| compound | space group | case | theory | remark | result |
|---|---|---|---|---|---|
| monoclinic As4 Ba1 Ca5 In4 O22 | Cm | calculated at 300 K | ML-r2SCAN | - | κL (isotopically pure) 2.25 W m⁻¹ K⁻¹ |
| monoclinic Ca1 Sb1 Zr2 | P21/m | - | ML-r2SCAN | - | plasma energy ħω_p 2.30 eV |
| triclinic As1 In1 S1 Se3 | P1 | - | ML-r2SCAN+rVV10 | - | hole effective mass mp* 0.91 m₀ |
| amorphous Ni-Mo-La-P (34 at.% Mo, 22 at.% La and 5 at.% P, balance Ni) | - | - | ML-r2SCAN | a learned potential made the glass | per-atom formation energy -0.04 eV/atom |